| crystal | functional | remark | result |
|---|---|---|---|
| P63/mmc SrCuAs(0001)/I-42d CuGaS2(110) stack | ML-r²SCAN+rVV10 with HSE06 band edges | - | valence band step from CuGaS2 to SrCuAs 1.6 eV |
| Pnma Ca2Sn(001)/I4/mcm Ba3TiS5(001) stack | ML-r²SCAN+rVV10 with HSE06 band edges | - | valence band step from Ba3TiS5 to Ca2Sn 2.0 eV |
| P63mc AlN(10-10) on R-3m Bi2Se3(0001) | ML-r²SCAN+rVV10 with HSE06 band edges | - | valence band step from Bi2Se3 to AlN -0.9 eV |
| Pnnm RuP2(010)/Pnma SrZnO2(001) stack | ML-r²SCAN+rVV10 with HSE06 band edges | - | valence band step from SrZnO2 to RuP2 1.9 eV |
| Pmn21 AgCd2GaS4(010)/Pnnm CaBr2(100) stack | ML-r²SCAN+rVV10 with HSE06 band edges | - | valence band step from CaBr2 to AgCd2GaS4 1.2 eV |
| P42/nmc Zn3P2(100)/P-3m1 Sm2O2S(0001) stack | ML-r²SCAN+rVV10 with HSE06 band edges | 4f levels left out | valence band step from Sm2O2S to Zn3P2 2.2 eV |
| Fm-3m BaS(100)/P21/m TiS3(001) stack | ML-r²SCAN+rVV10 with HSE06 band edges | - | valence band step from TiS3 to BaS 0.4 eV |
| Cmc21 SrBi2Ta2O9(100) on P213 ZrOS(100) | ML-r²SCAN+rVV10 with HSE06 band edges | - | valence band step from ZrOS to SrBi2Ta2O9 -1.2 eV |
| R3m MoS2(0001) on R-3 MgTiO3(0001), fit 2 | ML-r²SCAN+rVV10 with HSE06 band edges | - | valence band step from MgTiO3 to MoS2 1.0 eV |
| I4/mmm BaO2(001)/Fm-3m Li2S(110) stack, coincidence cell 2 | ML-r²SCAN+rVV10 with HSE06 band edges | - | valence band step from Li2S to BaO2 -0.5 eV |
| Fm-3m KCl(100) on P4/nmm CaHI(001) | ML-r²SCAN+rVV10 with HSE06 band edges | - | valence band step from CaHI to KCl -0.7 eV |
| R-3m Tl2O(0001) on Pnnm CaCl2(010) | ML-r²SCAN+rVV10 with HSE06 band edges | - | valence band step from CaCl2 to Tl2O 3.7 eV |
| Fm-3m SrF2(110) on P-4m2 AlGaAs2(112) [zincblende (110)] | ML-r²SCAN+rVV10 with HSE06 band edges | - | valence band step from AlGaAs2 to SrF2 -5.9 eV |
| F-43m GaAs(111)B on F-43m BP(110) | ML-r²SCAN+rVV10 with HSE06 band edges | - | valence band step from BP to GaAs 0.3 eV |
| F-43m ZnSe(100)/C2/m Ga2O3(100) stack, coincidence cell 2 | ML-r²SCAN+rVV10 with HSE06 band edges | - | valence band step from Ga2O3 to ZnSe 2.9 eV |
| Pbcn CaB2O4(101) on R-3m Al4C3(0001) | ML-r²SCAN+rVV10 with HSE06 band edges | - | valence band step from Al4C3 to CaB2O4 -4.0 eV |
| P63mc BeO(10-10)/I-4 Hg2GeSe4(001) stack | ML-r²SCAN+rVV10 with HSE06 band edges | - | valence band step from Hg2GeSe4 to BeO -2.7 eV |
| P63mc CuI(10-10)/Pm-3m BaSnO3(110) stack | ML-r²SCAN+rVV10 with HSE06 band edges | - | valence band step from BaSnO3 to CuI 2.4 eV |
| F-43m GaP(110)/P-4m2 InGaAs2(112) [zincblende (110)] stack | ML-r²SCAN+rVV10 with HSE06 band edges | - | valence band step from InGaAs2 to GaP -0.5 eV |
| Pnma SrCaGe(001)/F-43m AlP(110) stack | ML-r²SCAN+rVV10 with HSE06 band edges | - | valence band step from AlP to SrCaGe 1.5 eV |
| R-3m KLaTe2(10-14) on Pmc21 ScAlN2(010) [wurtzite (10-10)], fit 3 | ML-r²SCAN+rVV10 with HSE06 band edges | - | valence band step from ScAlN2 to KLaTe2 0.6 eV |
| Fm-3m SrF2(111)/Fmmm Rb2P3(111) stack | ML-r²SCAN+rVV10 with HSE06 band edges | - | valence band step from Rb2P3 to SrF2 -6.2 eV |
| P4/nmm BiOF(001) on F-43m ZnTe(110) | ML-r²SCAN+rVV10 with HSE06 band edges | - | valence band step from ZnTe to BiOF -3.1 eV |
| R-3m CuGaO2(11-20) on P4/nmm SrTiN2(001) | ML-r²SCAN+rVV10 with HSE06 band edges | - | valence band step from SrTiN2 to CuGaO2 -0.1 eV |